Task: estimate the ML-DFT-r2SCAN result for Ti6Ga2C (P-42_1m).
Answer: volume-specific absorption cross-section σ_abs/V of a small sphere in H₂O (700–1350 nm) 4.69 μm²/μm³

Task: estimate the ML-DFT-r2SCAN result for Al2Co4Ni6Ge9 (I4mm).
Answer: volume-specific absorption cross-section σ_abs/V of a small sphere in H₂O (700–1350 nm) 5.18 μm²/μm³

Q: What does ML-DFT-r2SCAN give for TiRuAgGa (F-43m)?
A: The volume-specific absorption cross-section σ_abs/V of a small sphere in H₂O (700–1350 nm) is 4.84 μm²/μm³.

Task: estimate the ML-DFT-r2SCAN result for CaSc2Ag3 (P4/mmm).
Answer: volume-specific absorption cross-section σ_abs/V of a small sphere in H₂O (700–1350 nm) 8.35 μm²/μm³

Q: What does ML-DFT-r2SCAN give for La2V3Cu13Pd20 (I4/mmm)?
A: The volume-specific absorption cross-section σ_abs/V of a small sphere in H₂O (700–1350 nm) is 3.98 μm²/μm³.

Task: estimate the ML-DFT-r2SCAN result for BaMg12 (I4/mmm).
Answer: volume-specific absorption cross-section σ_abs/V of a small sphere in H₂O (700–1350 nm) 2.20 μm²/μm³

Task: estimate the ML-r2SCAN+rVV10 result for Sc6AlTe5 (C2/m).
Answer: volume-specific absorption cross-section σ_abs/V of a small sphere in H₂O (700–1350 nm) 10.0 μm²/μm³

Task: estimate the ML-DFT-r2SCAN result for CoCu4Ga (F-43m).
Answer: volume-specific absorption cross-section σ_abs/V of a small sphere in H₂O (700–1350 nm) 3.32 μm²/μm³

Task: estimate the ML-r2SCAN+rVV10 result for Ca2RhCu2 (R-3m).
Answer: volume-specific absorption cross-section σ_abs/V of a small sphere in H₂O (700–1350 nm) 7.01 μm²/μm³

Q: What does ML-DFT-r2SCAN give for Ca7Mg44Ti2Cu14Ru (Pmma)?
A: The volume-specific absorption cross-section σ_abs/V of a small sphere in H₂O (700–1350 nm) is 3.16 μm²/μm³.

Q: What does ML-DFT-r2SCAN give for ZrAuZnAl (Pmmm)?
A: The volume-specific absorption cross-section σ_abs/V of a small sphere in H₂O (700–1350 nm) is 7.31 μm²/μm³.

Task: estimate the ML-DFT-r2SCAN result for NbFeCo2 (Fm-3m).
Answer: volume-specific absorption cross-section σ_abs/V of a small sphere in H₂O (700–1350 nm) 4.38 μm²/μm³

Task: estimate the ML-DFT-r2SCAN result for Rh4Ge (Immm).
Answer: volume-specific absorption cross-section σ_abs/V of a small sphere in H₂O (700–1350 nm) 2.51 μm²/μm³

Q: What does ML-DFT-r2SCAN give for BaSrCaMg (P4mm)?
A: The volume-specific absorption cross-section σ_abs/V of a small sphere in H₂O (700–1350 nm) is 7.75 μm²/μm³.

Task: estimate the ML-DFT-r2SCAN result for Sc14Be7Cu13P9 (P2).
Answer: volume-specific absorption cross-section σ_abs/V of a small sphere in H₂O (700–1350 nm) 6.81 μm²/μm³

Task: estimate the ML-DFT-r2SCAN result for LaAl3Au2 (P6/mmm).
Answer: volume-specific absorption cross-section σ_abs/V of a small sphere in H₂O (700–1350 nm) 4.88 μm²/μm³

Task: estimate the ML-DFT-r2SCAN result for CaRhZn2 (Cmcm).
Answer: volume-specific absorption cross-section σ_abs/V of a small sphere in H₂O (700–1350 nm) 4.93 μm²/μm³

Task: estimate the ML-DFT-r2SCAN result for LaYZrIr2 (Pmmn).
Answer: volume-specific absorption cross-section σ_abs/V of a small sphere in H₂O (700–1350 nm) 5.81 μm²/μm³

Task: estimate the ML-r2SCAN+rVV10 result for AgTe4Np3 (Pmmn).
Answer: volume-specific absorption cross-section σ_abs/V of a small sphere in H₂O (700–1350 nm) 4.44 μm²/μm³

Q: What does ML-DFT-r2SCAN give for Fe4Ni3Cu (I4/mmm)?
A: The volume-specific absorption cross-section σ_abs/V of a small sphere in H₂O (700–1350 nm) is 5.24 μm²/μm³.

Task: estimate the ML-DFT-r2SCAN result for Sc4Pd2AgCo (R-3m).
Answer: volume-specific absorption cross-section σ_abs/V of a small sphere in H₂O (700–1350 nm) 7.84 μm²/μm³

Task: estimate the ML-DFT-r2SCAN result for Mg2VRh9 (P4/mmm).
Answer: volume-specific absorption cross-section σ_abs/V of a small sphere in H₂O (700–1350 nm) 2.13 μm²/μm³

Q: What does ML-DFT-r2SCAN give for V3Hf8Ga (P3m1)?
A: The volume-specific absorption cross-section σ_abs/V of a small sphere in H₂O (700–1350 nm) is 4.31 μm²/μm³.

Q: What does ML-DFT-r2SCAN give for La7Pt2Te2 (Imm2)?
A: The volume-specific absorption cross-section σ_abs/V of a small sphere in H₂O (700–1350 nm) is 6.51 μm²/μm³.